Surrogate-model predictions for materials that may not exist (not calculations)

* Nb<sub>5</sub>Si<sub>3</sub> (100)/NaInSe<sub>2</sub> (10-14) interface: ML-r2SCAN+rVV10 with HSE06 band edges (remark: this method failed a lab check) electron barrier 0.01 eV
* Re (10-11)/AgLaOS (001) interface: ML-r2SCAN+rVV10 with HSE06 band edges (remark: this method failed a lab check) electron barrier 0.84 eV
* AuSn (10-11)/rhombohedral CuAlO<sub>2</sub> (01-12) interface: ML-r2SCAN+rVV10 with HSE06 band edges (remark: this method failed a lab check) electron barrier 1.70 eV
* PtCoO<sub>2</sub> (0001)/AlSb (110) interface: ML-r2SCAN+rVV10 with HSE06 band edges (remark: this method failed a lab check) electron barrier 0.96 eV